{"formula": "Ba₄GeO₆", "sg": "#167", "xc": "ML-r2SCAN meta-GGA", "εs": 22.3}
{"formula": "BiSmO₂Br₂", "sg": "#99", "case": "bromine vacancy defect (Vac_Br)", "xc": "ML-HSE06 hybrid DFT", "remark": "further charges may be stable; 4f levels left out", "charge-state transition level (0/+) referenced to the VBM [eV]": 3.04}
{"formula": "La₅Nb₃V₂O₂₀ (lanthanum niobium vanadium oxide)", "sg": "#164", "case": "temperature: 300", "xc": "ML-r2SCAN meta-GGA", "κL (avg., isotopically pure, 300 K, r2SCAN-BTE) [W/m-K]": 1.71}
{"formula": "Ba₂CeRhO₆ (barium cerium rhodium oxide)", "sg": "#225", "xc": "ML-r²SCAN+U", "ΔHf [eV/atom]": -2.71}
{"formula": "P4₂/mnm MoO₂ (001)/P6₃/mmc MoSe₂ (0001) interface", "xc": "ML-r²SCAN+rVV10", "remark": "this method failed a lab check", "ideal work of separation (W_sep) [J/m^2]": 0.55}
{"formula": "TiZnPt2", "sg": "P4/mmm", "case": "(111) surface", "xc": "an ML model of the study of adsorption in HSE06 (starting from r²SCAN's structures)", "sulfur adsorption energy calculated with the HSE06 hybrid functional [eV]": -2.00}
{"formula": "amorphous Si68Mg28Y4 oxide", "xc": "ML-r2SCAN meta-GGA", "remark": "a learned potential made the glass", "formation energy E_f [eV/atom]": -2.95}
{"formula": "amorphous Al68B29Zr3 oxynitride with 23% N", "xc": "ML-r²SCAN+rVV10", "remark": "a learned potential made the glass", "gravimetric density [g/cc]": 2.93}